Properties predicted by machine learning for materials that may not exist.

La4SbAsSe2 (P2/m) by ML-r2SCAN+rVV10 → plasma frequency 3.7 eV
MgCuAu4Al2 (R-3m) by ML-r2SCAN → plasma frequency 8.0 eV